{"formula": "Ni", "sg": "Fm-3m", "case": "dilute Ag solute", "xc": "ML-r²SCAN", "ΔH_sol (elemental solute reference) [eV]": 1.27}